Values estimated by a neural network for known or invented materials (not calculations)

Q: What does ML-r2SCAN+rVV10 with HSE06 band edges give for I-42d AgAlS2(103) on Pmc21 AlInN2(010) [wurtzite (10-10)], fit 3?
A: The valence band offset of AgAlS2 with respect to AlInN2 is 0.32 eV.

Q: What does ML-r2SCAN+rVV10 with HSE06 band edges give for GaAs(110) [F-43m] deposited on Si(111) [Fd-3m]?
A: The valence band offset of GaAs with respect to Si is -0.16 eV.

Q: What does ML-r2SCAN+rVV10 with HSE06 band edges give for Pnma LaScO3(100) on F-43m TbNiSb(110) (remark: 4f levels left out)?
A: The valence band offset of LaScO3 with respect to TbNiSb is -3.76 eV.

Q: What does ML-r2SCAN+rVV10 with HSE06 band edges give for La2O3(110) [Ia-3] deposited on Ca4P2O(110) [I4/mmm]?
A: The valence band offset of La2O3 with respect to Ca4P2O is -3.04 eV.

Q: What does ML-r2SCAN+rVV10 with HSE06 band edges give for LiAlGe(110) [F-43m] deposited on Cs2PbCl6(110) [Fm-3m]?
A: The valence band offset of LiAlGe with respect to Cs2PbCl6 is 2.46 eV.

Task: estimate the ML-r2SCAN+rVV10 with HSE06 band edges result for ZnSiN2(010) [Pna21] deposited on Sr2Si(001) [Pnma], lattice match 2.
Answer: valence band offset of ZnSiN2 with respect to Sr2Si -2.52 eV

Q: What does ML-r2SCAN+rVV10 with HSE06 band edges give for CaO(100) [Fm-3m] deposited on BaSnO3(100) [Pm-3m], lattice match 2?
A: The valence band offset of CaO with respect to BaSnO3 is 0.48 eV.

Task: estimate the ML-r2SCAN+rVV10 with HSE06 band edges result for NaO(10-10) [P-62m] deposited on Ba2ZnSb2(110) [Ibam].
Answer: valence band offset of NaO with respect to Ba2ZnSb2 -2.79 eV

Task: estimate the ML-r2SCAN+rVV10 with HSE06 band edges result for C2/m Zn2V2O7(110) on P63/mmc MoSe2(0001).
Answer: valence band offset of Zn2V2O7 with respect to MoSe2 -2.75 eV

Q: What does ML-r2SCAN+rVV10 with HSE06 band edges give for Pnma LaYO3(100) on Fm-3m BaO(100)?
A: The valence band offset of LaYO3 with respect to BaO is -1.11 eV.

Task: estimate the ML-r2SCAN+rVV10 with HSE06 band edges result for Pm-3m CsPbCl3(100) on P42/mnm SnO2(110), fit 2.
Answer: valence band offset of CsPbCl3 with respect to SnO2 2.86 eV

Q: What does ML-r2SCAN+rVV10 with HSE06 band edges give for P21/c As2S3(010) on Fdd2 PdF4(110)?
A: The valence band offset of As2S3 with respect to PdF4 is 1.47 eV.

Q: What does ML-r2SCAN+rVV10 with HSE06 band edges give for BeO(10-10) [P63mc] deposited on InSe(0001) [P-6m2]?
A: The valence band offset of BeO with respect to InSe is -2.78 eV.

Task: estimate the ML-r2SCAN+rVV10 with HSE06 band edges result for GdNbO4(010) [C2/c] deposited on GaN(10-10) [P63mc] (remark: 4f levels left out).
Answer: valence band offset of GdNbO4 with respect to GaN -2.13 eV

Q: What does ML-r2SCAN+rVV10 with HSE06 band edges give for C2221 Y3TaO7(100) on I4/mcm SrS2(112)?
A: The valence band offset of Y3TaO7 with respect to SrS2 is -2.67 eV.

Q: What does ML-r2SCAN+rVV10 with HSE06 band edges give for Mg3Sb2(10-11) [P-3m1] deposited on AgCuS(010) [Cmcm]?
A: The valence band offset of Mg3Sb2 with respect to AgCuS is 0.61 eV.

Task: estimate the ML-r2SCAN+rVV10 with HSE06 band edges result for CaI2(0001) [P-3m1] deposited on C(100) [Fd-3m], lattice match 4.
Answer: valence band offset of CaI2 with respect to C -0.29 eV

Task: estimate the ML-r2SCAN+rVV10 with HSE06 band edges result for Ba2BiSbO6(10-11) [R-3] deposited on CuInS2(103) [I-42d].
Answer: valence band offset of Ba2BiSbO6 with respect to CuInS2 -0.47 eV

Q: What does ML-r2SCAN+rVV10 with HSE06 band edges give for HfSe3(001) [P21/m] deposited on YF3(111) [Pnma]?
A: The valence band offset of HfSe3 with respect to YF3 is 4.48 eV.

Task: estimate the ML-r2SCAN+rVV10 with HSE06 band edges result for MoTe2(0001) [P63/mmc] deposited on BaCeO3(010) [Pnma].
Answer: valence band offset of MoTe2 with respect to BaCeO3 0.32 eV

Task: estimate the ML-r2SCAN+rVV10 with HSE06 band edges result for Pmc21 InGaN2(100) [wurtzite (11-20)] on Fd-3m C(110), fit 2.
Answer: valence band offset of InGaN2 with respect to C -0.35 eV

Task: estimate the ML-r2SCAN+rVV10 with HSE06 band edges result for XeIF7(001) [I4/m] deposited on Cu3NbS4(110) [P-43m].
Answer: valence band offset of XeIF7 with respect to Cu3NbS4 -3.18 eV

Q: What does ML-r2SCAN+rVV10 with HSE06 band edges give for Ba3Nb2O8(01-15) [R-3m] deposited on SiC2N4(110) [Pn-3m]?
A: The valence band offset of Ba3Nb2O8 with respect to SiC2N4 is -0.57 eV.

Q: What does ML-r2SCAN+rVV10 with HSE06 band edges give for Pr2O2Se(01-11) [P-3m1] deposited on PbS(100) [Fm-3m] (remark: 4f levels left out)?
A: The valence band offset of Pr2O2Se with respect to PbS is -0.90 eV.

Task: estimate the ML-r2SCAN+rVV10 with HSE06 band edges result for Ia-3 La2O3(110) on I-42d AgInTe2(001).
Answer: valence band offset of La2O3 with respect to AgInTe2 -1.70 eV

Task: estimate the ML-r2SCAN+rVV10 with HSE06 band edges result for MoS2(0001) [R3m] deposited on RbTbSe2(11-20) [R-3m] (remark: 4f levels left out).
Answer: valence band offset of MoS2 with respect to RbTbSe2 -0.41 eV

Q: What does ML-r2SCAN+rVV10 with HSE06 band edges give for CdS(110) [F-43m] deposited on Ba2NF(10-14) [R-3m]?
A: The valence band offset of CdS with respect to Ba2NF is -1.21 eV.

Task: estimate the ML-r2SCAN+rVV10 with HSE06 band edges result for Pbcn Rh2O3(010) on P3221 SiO2(10-10).
Answer: valence band offset of Rh2O3 with respect to SiO2 2.22 eV

Task: estimate the ML-r2SCAN+rVV10 with HSE06 band edges result for BaO(100) [Fm-3m] deposited on Pb2ZrTiO6(110) [I4mm] [perovskite (100)].
Answer: valence band offset of BaO with respect to Pb2ZrTiO6 -0.32 eV

Q: What does ML-r2SCAN+rVV10 with HSE06 band edges give for ScAlO3(100) [Pnma] deposited on TlInSe2(100) [I4/mcm]?
A: The valence band offset of ScAlO3 with respect to TlInSe2 is -2.49 eV.

Task: estimate the ML-r2SCAN+rVV10 with HSE06 band edges result for Fm-3m K2SiF6(111) on Cmce Bi2TeO6(010).
Answer: valence band offset of K2SiF6 with respect to Bi2TeO6 -2.73 eV

Q: What does ML-r2SCAN+rVV10 with HSE06 band edges give for PtAs2(100) [Pa-3] deposited on Si3N4(10-10) [P31c]?
A: The valence band offset of PtAs2 with respect to Si3N4 is 1.31 eV.